{"compound": "Cu3Bi12Ir6PdPt2", "space_group": "P4", "system": "(201) surface", "method": "ML-RPBE", "DFT-RPBE adsorption energy E_ads of H [eV]": -0.3}
{"compound": "V3Cr3Ga2", "space_group": "Pmm2", "system": "(001) surface", "method": "an ML model of the study of adsorption in HSE06+D4 (starting from r2SCAN's structures)", "E_ads of OH (HSE06+D4) [eV]": -1.8}
{"compound": "Ta6Cu12N7(001) slab", "space_group": "P4/nmm", "method": "ML-r²SCAN", "energy of fluorine adsorption with the regularized-restored SCAN (r²SCAN) functional [eV]": -1.1}
{"compound": "LaAg2Sn2(103) slab", "space_group": "I4/mmm", "method": "ML-r²SCAN", "energy of chlorine adsorption with the regularized-restored SCAN (r²SCAN) functional [eV]": -1.8}
{"compound": "C13H16N2O3Pd(001) slab", "space_group": "P-1", "method": "ML-r²SCAN", "energy of hydrogen adsorption with the regularized-restored SCAN (r²SCAN) functional [eV]": 0.4}
{"compound": "Hf3Cu(001) slab", "space_group": "Cmcm", "method": "an ML model of the study of adsorption in HSE06 (starting from r2SCAN+rVV10's structures)", "E_ads(H) from HSE06 [eV]": -1.2}
{"compound": "Zr5ScC5(010) slab", "space_group": "C2/m", "method": "ML-r²SCAN", "E_ads of OH (r2SCAN) [eV]": -2.2}
{"compound": "GaSeO(100) slab", "space_group": "P213", "method": "an ML model of the study of adsorption in HSE06 (starting from r2SCAN's structures)", "E_ads(H) from HSE06 [eV]": -0.3}
{"compound": "ZnBi2Se2(0001) slab", "space_group": "R-3m", "method": "an ML model of the study of adsorption in HSE06+D4 (starting from r2SCAN's structures)", "energy of adsorption of hydrogen from D4-corrected HSE06 [eV]": 0.7}
{"compound": "Si3Sb9Pt8(201) slab", "space_group": "Pnma", "method": "an ML model of the study of adsorption in HSE06 (starting from r2SCAN's structures)", "E_ads(H) from HSE06 [eV]": -0.5}
{"compound": "TaMoFe4(110) slab", "space_group": "F-43m", "method": "ML-RPBE", "DFT-RPBE adsorption energy E_ads of H [eV]": -0.7}
{"compound": "K2Pd2Mg", "space_group": "R-3m", "system": "(01-18) surface", "method": "ML-RPBE", "DFT-RPBE adsorption energy E_ads of H [eV]": -0.2}
{"compound": "Mn7ZnN2(311) slab", "space_group": "P4/mmm", "method": "an ML model of the study of adsorption in HSE06+D4 (starting from r2SCAN's structures)", "energy of adsorption of hydrogen from D4-corrected HSE06 [eV]": -0.7}
{"compound": "Nd4Se3O3", "space_group": "Pmc21", "system": "(010) surface", "method": "an ML model of the study of adsorption in HSE06 (starting from r2SCAN+rVV10's structures)", "E_ads(H) from HSE06 [eV]": 0.4}
{"compound": "LaRhSiN(001) slab", "space_group": "P4/nmm", "method": "ML-RPBE", "DFT-RPBE adsorption energy E_ads of O [eV]": -0.7}
{"compound": "LiSn5Zn2", "space_group": "Pbam", "system": "(041) surface", "method": "ML-RPBE", "DFT-RPBE adsorption energy E_ads of C [eV]": 3.9}
{"compound": "GdCu4In(110) slab", "space_group": "F-43m", "method": "an ML model of the study of adsorption in HSE06 (starting from r2SCAN's structures)", "E_ads(H) from HSE06 [eV]": -0.7}
{"compound": "ZnFe2O4", "space_group": "Fd-3m", "system": "(100) surface", "method": "ML-RPBE", "DFT-RPBE adsorption energy E_ads of N [eV]": 2.1}
{"compound": "ThFe2B2(111) slab", "space_group": "Fddd", "method": "ML-RPBE", "DFT-RPBE adsorption energy E_ads of N [eV]": -1.5}
{"compound": "AcPdSi(10-11) slab", "space_group": "P-62m", "method": "ML-RPBE", "DFT-RPBE adsorption energy E_ads of C [eV]": 2.6}
{"compound": "Co4Al13", "space_group": "C2/m", "system": "(20-1) surface", "method": "ML-RPBE", "DFT-RPBE adsorption energy E_ads of H [eV]": -0.4}
{"compound": "LuNbH2(10-10) slab", "space_group": "P63/mmc", "method": "ML-BEEF-vdW, on RPBE's structures", "ΔE_ads of O* (DFT, BEEF-vdW) [eV]": -2.8}
{"compound": "Ag2MgGeSe3S(010) slab", "space_group": "Cm", "method": "an ML model of the study of adsorption in HSE06 (starting from r2SCAN+rVV10's structures)", "CO adsorption energy (HSE06) [eV]": -0.4}
{"compound": "Hf4Sc4Ni2N7(172) slab", "space_group": "Imm2", "method": "an ML model of the study of adsorption in HSE06+D4 (starting from r2SCAN's structures)", "E_ads of COOH (HSE06+D4) [eV]": -2.6}